Machine-learning estimates, not calculations

## aluminum oxide in R-3c, Cr diffusing interstitially, corundum, 1+ charge state
ML-DFT (r2SCAN) results
migration barrier: 3.01 eV

## cadmium telluride in F-43m, P diffusing interstitially, zinc-blende, 3+ charge state
ML-predicted DFT (r2SCAN) results
migration barrier: 0.98 eV

## zinc sulphide in F-43m, Ru diffusing interstitially, zinc-blende, 1+ charge state
estimated DFT (r2SCAN) results
migration barrier: 0.71 eV

## aluminum arsenide in F-43m, diffusion of Al-site Si via Al vacancies, zinc-blende, 2- charge state
surrogate DFT (r2SCAN) results
migration barrier: 2.32 eV

## silicon in Fd-3m, diffusion of Si-site vanadium via Si vacancies, diamond-cubic, 1+ charge state
surrogate DFT (r2SCAN) results
migration barrier: 1.51 eV

## yttria in Ia-3, B diffusing interstitially, bixbyite, 1- charge state
surrogate hybrid DFT (HSE06) results
migration barrier: 1.65 eV

## silicon carbide in F-43m, diffusion of C-site O via C vacancies, 3C, neutral charge state
surrogate hybrid DFT (HSE06) results
migration barrier: 4.2 eV

## YOF in R-3m, Mn migration by the interstitial mechanism, rhombohedral, charge +1
ML-predicted hybrid DFT (HSE06) results
migration barrier: 1.74 eV

## Sc2O3 in Ia-3, vanadium migration by the interstitial mechanism, bixbyite, charge +2
ML-predicted DFT (r2SCAN) results
migration barrier: 2.31 eV

## HfZrO4 in Pc, Mn migration by the interstitial mechanism, ordered ferroelectric, charge 0
ML-estimated DFT (r2SCAN) results
migration barrier: 1.97 eV

## lanthana in P-3m1, Cd diffusing interstitially, hexagonal, 2+ charge state
ML-estimated DFT (r2SCAN) results
migration barrier: 0.57 eV

## zinc(II) selenide in F-43m, diffusion of Se-site Te via Se vacancies, zinc-blende, 2+ charge state
ML-estimated DFT (r2SCAN) results
migration barrier: 1.81 eV

## titania in P42/mnm, Sb diffusing interstitially, rutile, 3+ charge state
ML-estimated DFT (r2SCAN) results
migration barrier: 1.56 eV

## germania in P3121, C diffusing interstitially, α-quartz, 2- charge state
estimated DFT (r2SCAN) results
migration barrier: 1.77 eV

## CaF2 in Fm-3m, Mo migration by the interstitial mechanism, fluorite-type, charge +1
ML-estimated DFT (r2SCAN) results
migration barrier: 1.8 eV

## HfO2 in Pca21, N migration by the vacancy mechanism, polar orthorhombic, on O's site, paired with a vacancy of O, charge -1
ML-hybrid DFT (HSE06) results
migration barrier: 3.02 eV